ML-DFT (r2SCAN) gives orthorhombic MgV2Y8 (space group No. 65) a predicted band gap Eg of 0.00 eV.
ML-DFT (r2SCAN) gives trigonal ZrTi3As4 (space group No. 156) a bulk elastic modulus of 125 GPa.
ML-DFT (r2SCAN) predicts that a (02-1) slab of triclinic Fe2Ge3Te6 (space group No. 2) has a workfunction of 4.90 eV.
ML-hybrid DFT (HSE06) gives an oxygen interstitial (O_i) in monoclinic CaPbAc2O6 (space group No. 14) (remark: further charges may be stable) a (1+/0) level relative to the valence band maximum of 0.85 eV.
ML-r2SCAN with HSE06 band edges predicts that Sr on Ag's site in AgGeSiP3 (space group Cm) (in the growth that favours it most) (remark: further charges may be stable) has a formation energy (EF = Eg/2) of 2.52 eV.
ML-RPBE predicts that a (112) slab of tetragonal PtTi3 (space group No. 139) has an E_ads(H) from RPBE of -1.01 eV.
ML-r2SCAN+rVV10 gives a ZrC(100) contact to 1L ZrS3 a work per unit area to rigidly separate the interface of 0.58 J m-2.
ML-DFT (r2SCAN) predicts that Sn0.62Bi0.2Ta0.18O1.99 glass (remark: a learned potential made the glass) has a static dielectric constant of 17.7.